(012)-oriented orthorhombic Cs₂BaSnSe₄ surface [Fddd] by ML-r2SCAN+rVV10 => surface energy 0.3 J/m2
TlNaBI3 [P21/m], (110) surface by ML-r2SCAN+rVV10 => surface energy 0.2 J/m2
(010)-oriented monoclinic Cs₂OSeS surface [Cc] by ML-r2SCAN+rVV10 => surface energy 0.3 J/m2
(100)-oriented cubic Zr₆Fe₂₃ surface [Fm3̄m] by ML-r²SCAN => surface energy 2.4 J/m2
LiGe4Sb [Cmmm], (131) surface by ML-r²SCAN => surface energy 0.7 J/m2
(111)-oriented orthorhombic AlSbO₄ surface [P2₁2₁2] by ML-r²SCAN => surface energy 1.7 J/m2
AgHRu2O6 [C2/m], (11-3) surface by ML-r²SCAN => surface energy 0.6 J/m2
Mn2FeSnO6 [R3], (0001) surface by ML-r²SCAN => surface energy 0.9 J/m2
(001)-oriented monoclinic Cs₂NbF₇ surface [P2₁/c] by ML-r²SCAN => surface energy 0.2 J/m2
(211)-oriented cubic Mn₃Mg surface [Pm3̄n] by ML-r²SCAN => surface energy 1.4 J/m2
(101̄)-oriented monoclinic Ni₃Sb₂O₈ surface [Cm] by ML-r²SCAN => surface energy 1.1 J/m2
Ga3GeSbAs2 [Imm2], (011) surface by ML-r²SCAN => surface energy 0.8 J/m2
Ag16Ge7O20(VO4) [P1], (011) surface by ML-r²SCAN => surface energy 0.6 J/m2
(101̄)-oriented monoclinic ordered La₂Te₂.₅S₀.₅ surface [Cm] by ML-r2SCAN+rVV10 => surface energy 0.6 J/m2
Li2Tl2PuS4 [P21], (001) surface by ML-r²SCAN => surface energy 0.2 J/m2
(102)-oriented orthorhombic SrLaZn₁₀ surface [Pmmm] by ML-GGA-PBEsol => surface energy 1.1 J/m2
(100)-oriented triclinic C₉H₁₃Cl₂CuN₃ surface [P1̄] by ML-r2SCAN+rVV10 => surface energy 0.1 J/m2
(102)-oriented tetragonal Bi₂MoO₆ surface [I4̄2m] by ML-r2SCAN+U => surface energy 0.4 J/m2
(001)-oriented orthorhombic YThSi₂ surface [Pmma] by ML-r²SCAN => surface energy 0.9 J/m2
(041)-oriented orthorhombic La₆Zn₄Au₃ surface [Cmcm] by ML-r²SCAN => surface energy 0.9 J/m2
(110)-oriented cubic ZnPt₃O₄ surface [P4̄3n] by ML-r²SCAN => surface energy 1.1 J/m2
(211)-oriented cubic Mg₁₃Al₁₆ surface [I4̄3m] by ML-r²SCAN => surface energy 0.8 J/m2
Ca5NaIr2 [I4/mcm], (110) surface by ML-r²SCAN => surface energy 0.6 J/m2
(015)-oriented orthorhombic Ba₄AsCl₅ surface [Immm] by ML-r²SCAN => surface energy 0.3 J/m2
TaPdRh2 [Pmmn], (001) surface by ML-r²SCAN => surface energy 2.1 J/m2
(202̄5)-oriented rhombohedral ordered Cs₀.₅Rb₁.₅Li₃AgSb₂ surface [R3̄m] by ML-r2SCAN+rVV10 => surface energy 0.5 J/m2
(010)-oriented orthorhombic Na₃Ce₂InS₆ surface [Pca2₁] by ML-r2SCAN+rVV10 => surface energy 0.6 J/m2
Ca2Al3Ge [R-3m], (01-15) surface by ML-r²SCAN => surface energy 0.9 J/m2
CeZnTl [P63/mmc], (0001) surface by ML-r²SCAN => surface energy 1.0 J/m2
(0001)-oriented trigonal Sr₃Hf₂As₄IrO₂₀ surface [P3̄] by ML-r²SCAN => surface energy 0.6 J/m2
(112̄1)-oriented hexagonal La₂Pt₃Mg₄ surface [P6̄2m] by ML-r²SCAN => surface energy 1.0 J/m2
(100)-oriented tetragonal CsNdNb₂O₇ surface [P4/mmm] by ML-r²SCAN => surface energy 0.7 J/m2